crystal, space group, functional, transport spin polarisation [%]
Rh6Ru8Pd18NiCo3, #82, ML-DFT-r2SCAN, 2
copper iron nitride (CuFe5N4), #36, ML-DFT-r2SCAN, 8
intermetallic CrPdAl5, #123, ML-DFT-r2SCAN, 10
intermetallic Ni2RhMn, #139, ML-DFT-r2SCAN, 27
intermetallic Sc3Hf2Cu3, #71, ML-DFT-r2SCAN, -6
cobalt iron platinum selenide (Co2FePtSe6), #146, ML-DFT-r2SCAN, 40
Ni3Cu2Co2Ti2Y7, #6, ML-DFT-r2SCAN, 3
GeFe2Rh3, P4/mmm, ML-DFT-r2SCAN, 51
intermetallic IrNi3Ag2, #1, ML-DFT-r2SCAN, 40
cesium copper fluoride (CsCu2F4), #88, ML-DFT-r2SCAN, -100
intermetallic W3Ni4Ir2, #12, ML-DFT-r2SCAN, 2
Zn4Cu9Ag2, C2/c, ML-DFT-r2SCAN, 30